| compound | symmetry | method | Young's modulus [GPa] |
|---|---|---|---|
| SnW2O6 | P4 | ML-DFT (r2SCAN) | 172 |